## Ag4Ni4Al [I4/mmm]
ML-r2SCAN results
plasma energy: 5.00 eV

## AgFe2W3O12 [P-1], (100) surface, from the bulk band edges
ML-r2SCAN+U results
valence band maximum below the vacuum level: 5.74 eV

## MgB2–ZnO(10-10) interface
ML-r2SCAN results
interfacial energy: -1.58 J/m2

## CuAu(101) on SiC(110) (zinc blende structure)
ML-r2SCAN+rVV10 results
remark: this method failed a lab check
reversible work per unit area to separate the interface into two free surfaces: 2.41 J/m2

## Al2SnS [I-42d], (110) surface
ML-r2SCAN results
valence band maximum below the vacuum level: 4.97 eV

## cubic hafnium dioxide [Fm-3m, #225], migration of the O interstitial, ion charge: 2, path: the easiest
ML-HSE06 on a learned potential's paths results
activation energy for migration: 1.17 eV

## AlSiOxNy glass (Al:Si = 65:35, O:N = 57:43)
ML-r2SCAN results
remark: a learned potential made the glass
ε(0): 8.6

## triclinic Si30H38N6O2 [P-1, #2]
ML-r2SCAN+rVV10 results
conduction-band effective mass: 2.64 m_0

## SiTaOxNy glass (Si:Ta = 89:11, O:N = 88:12)
ML-HSE06 results
remark: a learned potential made the glass
estimated electronic band gap taking tail states into account: 4.02 eV

## rhombohedral Lu6SbAsO14 [R3m, #160]
ML-r2SCAN results
isotopically pure average lattice thermal conductivity at 300 K (r2SCAN, BTE): 3.03 W/m·K

## tetragonal Sr2H2ClBr [P4mm, #99]
ML-r2SCAN+rVV10 results
hole mass: 1.72 m_0

## cubic Mo6Ni16Si7 (molybdenum nickel silicide) [Fm-3m, #225]
ML-r2SCAN results
shear modulus: 116 GPa

## LaRh2(111) (Fd-3m)/Mg3Sb2(0001) (P-3m1)
ML-r2SCAN+rVV10 results
remark: this method failed a lab check
work per unit area to separate the interface into two free surfaces: 2.18 J/m2

## Pt7As4 [P-6m2]
ML-r2SCAN results
plasma energy: 3.75 eV

## tetragonal CoZrBN [P4/nmm, #129], V_N migration, path: the easiest
ML-r2SCAN on a learned potential's paths results
activation energy for migration: 3.05 eV

## orthorhombic Cr5Ti intermetallic [Amm2, #38]
ML-r2SCAN results
formation energy: 0.06 eV/atom

## Na2PtO2(011) (Immm)/Ba2NF(01-12) (R-3m), fit 2
ML-r2SCAN+rVV10 results
remark: this method failed a lab check
work per unit area to separate the interface into two free surfaces: 0.74 J/m2

## Cu3TaSe4(100) (P-43m)/Zn2V2O7(021) (C2/m)
ML-r2SCAN+rVV10 results
remark: this method failed a lab check
work per unit area to separate the interface into two free surfaces: 0.57 J/m2

## tetragonal germanium disulphide [I-42d, #122], Cl on the S site (Cl_S)
ML-r2SCAN with HSE06 band edges results
remark: further charges may be stable
(+/0) donor level above the valence band: 2.09 eV

## bilayer PTeO4(OH)
ML-r2SCAN+rVV10 results
remark: this method failed a lab check
energy per unit area required to separate the layers: 0.359 J/m2

## Fm-3m NaCl(100) on P42/m La2Pd2O5(110)
ML-r2SCAN+rVV10 with HSE06 band edges results
E_v(NaCl) - E_v(La2Pd2O5): -2.27 eV

## CuAl–F-terminated diamond(110) interface
ML-r2SCAN with HSE06 band edges results
remark: this method failed a lab check
n-type Schottky barrier height: 0.68 eV

## Y6AsP2Se3 [C2/m], (111) surface
ML-RPBE results
γ_surf: 0.68 J/m2

## In0.11Ag0.08Te0.42Se0.39 glass
ML-r2SCAN+rVV10 results
remark: a learned potential made the glass
Young's modulus of elasticity: 24.8 GPa

## monoclinic H13C11O4 [C2/c, #15]
ML-r2SCAN+rVV10 results
conduction-band effective mass: 6.4 m_0

## monoclinic Nb3AsV6O24 [P21, #4]
ML-r2SCAN results
remark: without LO-TO splitting
top zone-centre optical mode: 1083 cm⁻¹

## MoMn2Co3B3 [Pmma], (001) surface
ML-r2SCAN results
γ_surf: 2.93 J/m2

## In0.3125Al0.3125Ga0.375As0.75Sb0.25/InAlP (In content 75%) interface, (001) orientation, at the in-plane lattice constant of GaSb
ML-HSE06 + SOC results
remark: this method failed a lab check
E_v(In0.3125Al0.3125Ga0.375As0.75Sb0.25) - E_v(In0.75Al0.25P): 0.47 eV

## ScPd–Ge(110) interface
ML-r2SCAN with HSE06 band edges results
remark: this method failed a lab check
n-type Schottky barrier height: 0.43 eV

## monoclinic SbTe [Pm, #6]
ML-r2SCAN+rVV10 results
formation energy: -0.06 eV/atom

## PtW4Au3 [Fd-3m]
ML-r2SCAN results
shear modulus: 76 GPa

## monoclinic Ca3MoO6 (calcium molybdenum oxide) [P21/c, #14]
ML-G0W0 with spin-orbit coupling results
estimated band-gap energy: 4.26 eV